Output of a DFT surrogate for materials that may not exist.

With ML-r2SCAN+U, we obtain for RaSm2NiO5 (space group Immm, No. 71) (remark: 4f levels left out) an estimated aV (lowest direct gap) of 3.72 eV.
Calculations on GaOBr (space group Pmmn, No. 59) with ML-r2SCAN+U+rVV10 yield an estimated aV (lowest direct gap) of -1.59 eV.
With ML-r2SCAN+rVV10, we obtain for Sr3BiP (space group C2, No. 5) an estimated aV (lowest direct gap) of -1.81 eV.
Calculations on Sc2MoO5 (space group P1, No. 1) with ML-r2SCAN yield an estimated aV (lowest direct gap) of 1.16 eV.
Calculations on Cs3Mn4P12Cl36 (space group Cm, No. 8) with ML-r2SCAN+U yield an estimated aV (lowest direct gap) of 0.77 eV.
Calculations on C22H19NOSe (space group P1, No. 1) with ML-r2SCAN+rVV10 yield an estimated aV (lowest direct gap) of 0.69 eV.
Calculations on Li2CO3 (space group C2/m, No. 12) with ML-r2SCAN yield an estimated aV (lowest direct gap) of 0.21 eV.
With ML-r2SCAN+U, we obtain for ITiO4 (space group P2/c, No. 13) an estimated aV (lowest direct gap) of 0.53 eV.
Calculations on Sr3AlAs3 (space group Pnma, No. 62) with ML-r2SCAN yield an estimated aV (lowest direct gap) of 1.39 eV.
Calculations on AgAlFeF6 (space group C2/c, No. 15) with ML-r2SCAN+U yield an estimated aV (lowest direct gap) of -0.07 eV.
Calculations on ZnCu2NiSe2S2O16 (space group C2/c, No. 15) with ML-r2SCAN yield an estimated aV (lowest direct gap) of 0.08 eV.
With ML-r2SCAN, we obtain for Ag2GeTeO6 (space group R3, No. 146) an estimated aV (lowest direct gap) of 0.37 eV.
Calculations on BaPdO3 (space group P63mc, No. 186) with ML-r2SCAN yield an estimated aV (lowest direct gap) of 0.16 eV.
Calculations on Sr8As4OF2 (space group I4/mmm, No. 139) with ML-r2SCAN+rVV10 yield an estimated aV (lowest direct gap) of 0.62 eV.
Calculations on La12Cu6O25 (space group C2, No. 5) with ML-r2SCAN+U yield an estimated aV (lowest direct gap) of 0.59 eV.